MoLa$_{2}$Ba$_{3}$O$_{9}$ (P-3m1) by ML-r2SCAN+U => maximum local spin magnetic moment μ$_{spin}$ within a sphere 0.79 μB
CaCN$_{2}$ (R-3m) by ML-DFT-r2SCAN => absolute infrared intensity of the most intense band 3359 km/mol